Predictions of a model fitted to DFT for materials that may not exist.

compound & symmetry & method & κ$_L$ (avg., isotopically pure, 300 K, r2SCAN-BTE) [W/(m K)] \\
\hline
V15GeP64 & C2 & ML-r2SCAN+rVV10 & 10.0 \\
monoclinic La$_2$YSbO$_6$ & P2$_1$/c & ML-r2SCAN meta-GGA & 2.29 \\